{"formula": "1L-WSi2N4/hafnium nitride (100)", "xc": "ML-r2SCAN+rVV10 with HSE06 band edges", "remark": "this method failed a lab check", "electron barrier height [eV]": 0.0}
{"formula": "ScTeBr", "sg": "Pmmn", "case": "(001) surface", "xc": "ML-r2SCAN+U+rVV10", "ionization potential (IP) [eV]": 5.7}
{"formula": "amorphous Si64Na23Ba13 oxide", "xc": "ML-r2SCAN+rVV10", "remark": "a learned potential made the glass", "Young's modulus [GPa]": 52}
{"formula": "glassy Zr0.71Y0.29O1.855", "xc": "ML-DFT-r2SCAN", "remark": "a learned potential made the glass", "zero-frequency dielectric constant": 23}
{"formula": "As2BiMg3P", "sg": "P63mc", "case": "phosphorus antisite on the arsenic site, optimal growth conditions for forming the defect", "xc": "ML-r2SCAN+rVV10 with HSE06 band edges", "remark": "further charges may be stable", "E_form (EF at midgap) [eV]": 0.0}
{"formula": "iron trifluoride", "sg": "I-4", "case": "substitutional zirconium impurity at the iron site", "xc": "ML-r2SCAN with HSE06 band edges", "remark": "further charges may be stable", "(+1/0) donor level above the valence band [eV]": 4.6}
{"formula": "LaSc6Se4Te4", "sg": "P4/m", "xc": "ML-r2SCAN+rVV10", "ωp [eV]": 3.2}
{"formula": "Au12Ba2Ga7", "sg": "P-3", "xc": "ML-DFT-r2SCAN", "B0 [GPa]": 88}